About these data: all values are estimated by a machine-learned model of the named method and are neither calculated nor measured. Some random noise has been added.

Question: For Rh(111) bonded to MgF₂(101) with 1.4e15 atoms/cm² of F in between (remark: not checked against measurements), what is the relaxed separation work in ML-estimated r2SCAN? Answer: about 0.21 J/m2.
The ML-estimated r2SCAN interfacial work of separation (both surfaces relaxed, impurity retained by the one that binds it more strongly) for the Fe(110)/SrF₂(111) interface after the addition of 2.3 atoms of S per square nanometre (remark: not checked against measurements) is 0.2 J/m2.
System: Bi(0001) bonded to YOF(0001) with 11.6 atoms/nm² of F in between (remark: this method failed a lab check: a work of adhesion's change between two substrates); functional: ML-estimated r²SCAN+rVV10; relaxed interfacial work of separation: about 0.4 J/m2.
We consider a film of Mg(0001) on V-terminated V₃Si(001) with 8.3 atoms/nm² of Cl at the interface (remark: not checked against measurements), for which the ML-estimated r2SCAN interfacial work of separation (both surfaces relaxed, impurity retained by the one that binds it more strongly) is 0.7 J/m2.
